# Neural-network predictions for possibly hypothetical materials (not calculations)

We ran ML-DFT-r2SCAN on largely disordered Zn3Os in contact with amorphous hafnium oxide (remark: a learned potential made the glass) and found that its unrelaxed W_ad is 1.53 J/m².
When Zr3Ti on amorphous ZrO2 is calculated with ML-DFT-r2SCAN (remark: a learned potential made the glass), the unrelaxed W_ad is 4.36 J/m².
We ran ML-DFT-r2SCAN on VSc on amorphous SiO2 (remark: a learned potential made the glass) and found that its unrelaxed W_ad is 3.41 J/m².
We ran ML-DFT-r2SCAN on MnPt on amorphous SiO2 (remark: a learned potential made the glass) and found that its unrelaxed W_ad is 0.81 J/m².
When crystalline AlV in contact with amorphous zirconia, with 4.5 interfacial O atoms per nm² is calculated with ML-DFT-r2SCAN (remark: a learned potential made the glass), the unrelaxed W_ad is 2.83 J/m².
We ran ML-DFT-r2SCAN on crystalline Nb3CrC4 on amorphous ZrO2 (remark: a learned potential made the glass) and found that its unrelaxed W_ad is 1.59 J/m².
We ran ML-DFT-r2SCAN on AuZr in contact with amorphous hafnium oxide, with 4.5 interfacial O atoms per nm² (remark: a learned potential made the glass) and found that its unrelaxed W_ad is 3.91 J/m².
We ran ML-DFT-r2SCAN on Mg3Al in contact with amorphous silica (remark: a learned potential made the glass) and found that its unrelaxed W_ad is 1.11 J/m².